Approximate values: calculated results with some random noise added.

The predicted relative energy (Ge site in the 2nd Ge atomic layer vs. main interface site) for B_Ge or B_Si at the Ge/Si(001) interface (areal density 1.69 × 10¹⁴ cm⁻²), using approximate DFT (r2SCAN), is 0.04 eV.
Estimated ΔE (main interface site → interstitial site in bulk GaP) for the GaP/Si(001) heterojunction with Cu incorporated interstitially at the interface (areal density 1.69 × 10¹⁴ cm⁻²) (approximate DFT (r2SCAN)): about 0.7 eV.
The value we adopt for the approximate DFT (r2SCAN) energy of an interstitial at the interface relative to the main interface site of interstitial Cl at the In₀.₅Ga₀.₅As/InP(001) interface (areal density 1.43 × 10¹⁴ cm⁻²) (remark: a nearly equal site gives another shift) is 0.04 eV.
The ΔE (main interface site → interstitial site in bulk GaP) obtained with approximate DFT (r2SCAN) for O as an interstitial at the interface of GaP on Si(001) (1.69×10¹⁴ per cm²) is about 1.61 eV.
According to approximate DFT (r2SCAN), the relative energy (Si site in the 2nd Si atomic layer vs. main interface site) for substitutional Sn on Ge or Si sites at the Si₀.₅Ge₀.₅/Si(110) interface (areal density 1.19 × 10¹⁴ cm⁻²) (remark: the alloy is an ordered stand-in) equals 0.0 eV.
